cubic cadmium telluride (110)/cubic indium phosphide (110) by ML-r2SCAN+rVV10 with HSE06 band edges => barrier height for holes going from the film to the substrate 0.09 eV
rhombohedral barium titanate (11-20)/wurtzite-derived Mg2PN3(100) by ML-r2SCAN+rVV10 with HSE06 band edges => barrier height for holes going from the film to the substrate -2.56 eV